# Machine-learning estimates for real and hypothetical materials (not first-principles results)

crystal	symmetry	functional	root-mean-square Fermi velocity [×10⁵ m/s]
Ca3IrNi12	P4/mmm, tetragonal	ML-r2SCAN	2.6